Machine-learning estimates, not calculations

At the ML-HSE06 level, P occupying one N site as a nearest neighbour of La occupying one Ga site in hexagonal GaN shows a binding energy of the neutral pair of -0.38 eV.
At the ML-estimated HSE06 level, the Ca_Al-O_i pair in alpha-Al2O3 (R-3c) shows a binding energy for E_F pinned at the valence band's top of 0.63 eV.
At the ML-HSE06 level, W on Zr's site next to interstitial Cr in monoclinic ZrO2 shows a charge-conserving binding energy for W_Zr(-1) + Cr_i(-1) → W_Zr–Cr_i(-2) of 0.87 eV.
According to ML-estimated HSE06, the Lu_Hf-N_O complex in monoclinic HfO2 has a binding energy with pair and constituents neutral of 1.63 eV.